NbIrTe5 [Cmcm] by ML-r2SCAN+rVV10 → lead of parallel spins over the best other order -2 meV per magnetic atom
UIr3Au2 [P6mm] by ML-r²SCAN → lead of parallel spins over the best other order -2 meV per magnetic atom